# Properties predicted by machine learning for real and hypothetical materials (not simulated directly)

According to ML-r²SCAN+rVV10, BaSrNiRh (I4/mmm) has a universal anisotropy index of 6.8. According to ML-r²SCAN, Ba2MnGe3O12 (R-3m, rhombohedral) has a universal anisotropy index of 0.226.